## RuB2 contact on InP (001)
ML-r2SCAN with HSE06 band edges results
remark: this method failed a lab check
n-type Schottky barrier height: 0.32 eV

## RhSi contact on AlGaN2 (000-1)
ML-r2SCAN with HSE06 band edges results
remark: this method failed a lab check
n-type Schottky barrier height: 1.53 eV